Estimates, from a fitted model

ML-estimated resistivity [μΩ cm]:
MnSiIr2 = 60
Mn3Si0.27P0.73 = 253
TaGeZn = 87
Nb0.88Mo0.12 = 19.2
GdAl1.31Si0.69 = 75
GaReRh2 = 40.5